Estimates, from a fitted model

ML-estimated highest zone-center phonon frequency [cm⁻¹]:
Cs2KMnC6In6 | 820
CeGeYb | 180
BiAsS4 | 470
Cr6MoW4O24 | 900
Co3Se2 (R32, rhombohedral) | 280
Ba2CdSeS6 (Fm-3m, cubic) | 430
InSbPbO6 | 700
CF3 | 1400
R-3 Hf6CO | 560
SbVO5 | 990
Pt2Se2Tl | 220
Mn2.43Fe0.47Ca0.12Al1.98Si2.7Ge0.3O12 | 1000
SmHS | 850
Zn4P6N12Se | 1100
Ga0.92In0.08Se | 310
Co0.2Mg0.8O | 550
ZnSiSb2 | 350
YbBi | 110
Sm2SrO4 (I4/mmm, tetragonal) | 580
SrBa2WO6 (Fm-3m, cubic) | 830
bismuth(II) oxide (BiO) | 390
Pr2SiNiO6 | 830
Cs6Co3Pt2I20 | 200
Sr0.95Pb0.05GdFeCuO5.49 | 660
Eu(BiO2)3 | 640
EuY3(SbO3)4 | 740
Na2N2 | 1300
Ni4V2O9 | 860
Sc2NiS4 | 380
Tl3InS3 | 300
GeC2N2 | 2000
Cs2AgBiF6 | 440